compound; symmetry; method; ωp [eV]
BiInSe2; C2/m; ML-r2SCAN+rVV10; 0.62
Co2RhIr2; P-3m1; ML-DFT (r2SCAN); 6.43
U2In3Cu9Pt12; P4/mmm, tetragonal; ML-DFT (r2SCAN); 3.10
SrLaMg2Zn2; P-3m1, trigonal; ML-DFT (r2SCAN); 3.29
Rh5Zn4In; P4/mmm, tetragonal; ML-DFT (r2SCAN); 6.09
Nb2Ru5ZnB2; P4/mbm; ML-DFT (r2SCAN); 3.51
CoNiFe6; I4/mmm, tetragonal; ML-DFT (r2SCAN); 6.29
Sc3Nb2PdRu2Rh2; Pmmm, orthorhombic; ML-DFT (r2SCAN); 3.82
Zr3Sn2PdS3; P6_3/mmc, hexagonal; ML-DFT (r2SCAN); 3.49
AlTiTaN4; Pmc2_1, orthorhombic; ML-DFT (r2SCAN); 1.04
Ti5Co3; P4/mmm, tetragonal; ML-DFT (r2SCAN); 3.57
ScTa2Ti7N10; C2/m, monoclinic; ML-DFT (r2SCAN); 6.30